Learned estimates of DFT results for possibly hypothetical materials (not simulated directly).

C₆H₁₄S₂Te in P2₁ / ML-r2SCAN+rVV10 / density 1.94 g/cm³
Tl₂HfAs₂S₆ in P3̄, T = 300 K / ML-r2SCAN+rVV10 / frequency below which heat is carried (90%) 198 cm-1